Neural-network predictions for real and hypothetical materials

- Cu$_2$CdGeTe$_4$ (space group No. 82), $\mathrm{Mg_{Cu}}$ defect: ML-r²SCAN+rVV10 with HSE06 band edges (remark: further charges may be stable) transition level ε(1+/0) measured from the VBM 0.61 eV
- melt-quenched amorphous SiAlO$_x$N$_y$ (Si:Al = 63:37, O:N = 62:38): ML-r2SCAN (remark: a learned potential made the glass) formation energy -2.19 eV/atom
- CaPdF5 (space group C2/c): ML-r²SCAN and HSE06 static relative permittivity 6.10
- melt-quenched amorphous P$_{0.18}$Se$_{0.48}$S$_{0.34}$: ML-r2SCAN (remark: a learned potential made the glass) ε$_s$ 7.40
- amorphous Si80Al10P10 oxide: ML-r²SCAN+rVV10 (remark: a learned potential made the glass) formation energy -2.91 eV/atom
- Ni8InB15O32 (space group Cm): ML-r²SCAN+U average electron effective mass 23.9 m₀
- Zr$_5$Al$_2$SiN (space group No. 12): ML-PBEsol electron-phonon resistivity at 300 K 123 μΩ cm
- melt-quenched amorphous SiBaO$_x$N$_y$ (Si:Ba = 81:19, O:N = 79:21): ML-r²SCAN+rVV10 (remark: a learned potential made the glass) volumetric mass density 3.21 g/cc
- ZnNb$_2$SbTe$_3$ (space group No. 6): ML-HSE06 estimated band gap 0.00 eV
- Ba$_3$AgZn$_3$ (space group No. 12), (110)-oriented surface: ML-RPBE E$_{ads}$(O) from RPBE -1.82 eV
- (Mo,W)O$_x$-inserted amorphous SiO$_2$/HfO$_2$ (inserted cations: 50% Mo, 50% W): ML-r2SCAN (remark: a learned potential made the glass; this method failed a lab check; the HfO2 is largely crystalline) shift in threshold voltage -0.217 V
- Hf$_3$SnO$_8$ (space group No. 121), for T = 300 K: ML-r2SCAN lattice contribution to thermal conductivity in the isotopically pure limit 2.23 W/m·K
- GaPO4 (space group I-4), (100) surface: ML-r²SCAN+rVV10 ionization potential (IP) 8.92 eV
- Sn3Co (space group Pm-3n), Sn migration by the vacancy mechanism, path: the easiest: ML-r²SCAN on a learned potential's paths migration barrier 0.39 eV
- Na$_2$PbS$_2$ (space group No. 109), $\mathrm{Mg_{Na}}$ defect: ML-HSE06 (remark: further charges may be stable) transition level ε(1+/0) measured from the VBM 1.97 eV
- Ba$_3$SrIr (space group No. 9): ML-r2SCAN plasma frequency 1.59 eV